ML-r²SCAN+rVV10 with HSE06 band edges gives a Mg dopant on a Cu site (Mg_Cu) in BaYCuSe3 (Cmcm) (remark: further charges may be stable) a (1+/0) donor level above the valence band of 1.73 eV.
ML-r²SCAN with HSE06 band edges gives a F self-interstitial (F_i) in CaMg3B4F20 (P-4) (remark: further charges may be stable) a (1+/0) donor level above the valence band of 1.15 eV.